{"compound": "SmCo₄B(112̄2) slab", "space_group": "P6/mmm", "method": "ML-r2SCAN meta-GGA", "surface energy γ [J/m²]": 2.1}
{"compound": "Hf15Co8Pt8Si", "space_group": "F-43m", "system": "(211) surface", "method": "ML-r2SCAN meta-GGA", "surface energy γ [J/m²]": 2.2}
{"compound": "Eu2SnRh2O8", "space_group": "Pbcn", "system": "(001) surface", "method": "ML-r2SCAN meta-GGA", "surface energy γ [J/m²]": 1.4}
{"compound": "ZrGa₃(001) slab", "space_group": "I4/mmm", "method": "ML-r2SCAN meta-GGA", "surface energy γ [J/m²]": 1.4}